Surrogate-model predictions

According to ML-predicted r²SCAN+rVV10, P63/mmc Nb4AlC3(0001) on Fd-3m MgAl2O4(111) (remark: this method failed a lab check: work of separation) has a work of separation of 2.45 J/m². At the ML-predicted r²SCAN+rVV10 level, Fe$_{3}$Al$_{2}$Si$_{4}$ (010) on top of Zr$_{2}$Se (110) shows a work of separation of 3.37 J/m². At the ML-predicted r²SCAN+rVV10 level, P42/mnm MoO2(101) on P-3m1 Sb2Te(0001) shows a work of separation of 0.74 J/m². According to ML-predicted r²SCAN+rVV10, hexagonal Co (0001) on top of YNbO$_{4}$ (010) (remark: this method failed a lab check: work of separation) has a work of separation of 0.93 J/m². At the ML-predicted r²SCAN+rVV10 level, P6/mmm YCu5(11-21) on Fm-3m Co(111) shows a work of separation of 3.33 J/m². According to ML-predicted r²SCAN+rVV10, Mn$_{5}$Ge$_{3}$ (10-10) on top of PdCu$_{3}$ (110) has a work of separation of 2.88 J/m². At the ML-predicted r²SCAN+rVV10 level, MgB$_{2}$ (10-10) on top of 1T'-MoTe$_{2}$ (001) shows a work of separation of 1.33 J/m². At the ML-predicted r²SCAN+rVV10 level, TaSe$_{3}$ (001) on top of Cu$_{2}$GeSe$_{3}$ (010) (remark: this method failed a lab check: work of separation) shows a work of separation of 0.33 J/m². According to ML-predicted r²SCAN+rVV10, Ir (001) in contact with MoO$_{2}$ (010) (remark: this method has passed no lab check, and failed one on pairs that react) has a work of separation of 2.39 J/m². At the ML-predicted r²SCAN+rVV10 level, Ag (110) on top of Cu (100) shows a work of separation of 2.39 J/m². According to ML-predicted r²SCAN+rVV10, VNi$_{3}$ (112) on top of LuPd (110) has a work of separation of 3.8 J/m². According to ML-predicted r²SCAN+rVV10, V (110) on top of NdSe (100) has a work of separation of 2.28 J/m².